Machine-learning estimates, not calculations

At the ML-estimated HSE06 level, an iron atom at an interstitial site next to a nickel interstitial in monoclinic HfO2 [P21/c] (remark: shallow levels aren't counted) shows a +1/0 thermodynamic level (from VBM) of 3.55 eV.